Surrogate-model predictions

compound; symmetry; system; method; migration barrier [eV]
zinc-blende cadmium telluride; F-43m; In interstitial migration, charge state +1; surrogate DFT (r2SCAN); 0.87
tetragonal zirconium dioxide; P42/nmc; Mo interstitial migration, charge state +3; ML-predicted hybrid DFT (HSE06); 2.32
4H-silicon carbide; P63mc; diffusion of Si-site Mn via Si vacancies, charge state -3; ML-DFT (r2SCAN); 3.55
tetragonal tin monoxide; P4/nmm; vanadium interstitial migration, charge state +3; surrogate DFT (r2SCAN); 0.91
polar orthorhombic hafnia; Pca21; diffusion of O-site P via O vacancies, charge state +1; surrogate DFT (r2SCAN); 1.72
wurtzite beryllium oxide; P63mc; Ga interstitial migration, charge state +1; estimated hybrid DFT (HSE06); 0.79
NiSi; Pnma; In migration by the vacancy mechanism, orthorhombic, on Si's site, paired with a vacancy of Si; ML-estimated DFT (r2SCAN); 1.87
zinc-blende aluminum arsenide; F-43m; I interstitial migration, charge state +1; surrogate DFT (r2SCAN); 1.31
diamond-cubic germanium; Fd-3m; P interstitial migration, charge state +1; ML-DFT (r2SCAN); 0.42